Surrogate-model predictions

Crystal; Space group; Case; Functional; Remark; Result
monoclinic hafnium oxide; -; Te–Zr defect pair (Te_O–Zr_Hf); ML-predicted HSE06; shallow levels aren't counted; charge-state transition level (+6/+4) referenced to the VBM 0.89 eV
4H-SiC; P63mc; Sn on Si's site next to a vacancy of C; surrogate HSE06; shallow levels aren't counted; charge-state transition level (0/-1) referenced to the VBM 2.59 eV
α-alumina; -; Cl–Cu defect pair (Cl_O–Cu_i); estimated HSE06; -; pairing energy for E_F = E_v + E_g/2 (positive = bound) -0.01 eV